Q: What does ML-HSE06 give for Ca4CoHf6Ti5O27F (P1, triclinic)?
A: The estimated energy band gap is 4.2 eV.

Q: What does ML-HSE06 give for Ba6Sb3As (P21/c)?
A: The estimated energy band gap is 1.3 eV.

Task: estimate the ML-DD-r²SCANH with spin-orbit coupling result for S4At2O15 (P1, triclinic).
Answer: estimated energy band gap 5.0 eV

Task: estimate the ML-HSE06 result for Ta3Ni7Sb2 (P-4m2).
Answer: estimated energy band gap 0.0 eV

Q: What does ML-HSE06 give for Bi12WMo3U2O36 (P1, triclinic)?
A: The estimated energy band gap is 3.2 eV.

Task: estimate the ML-HSE06 result for Li2SrPaCl8 (Cmmm, orthorhombic).
Answer: estimated energy band gap 3.3 eV

Task: estimate the ML-HSE06 result for MnBSO6 (Cm, monoclinic).
Answer: estimated energy band gap 2.9 eV

Q: What does ML-HSE06 give for CdCrF6 (R-3)?
A: The estimated energy band gap is 3.1 eV.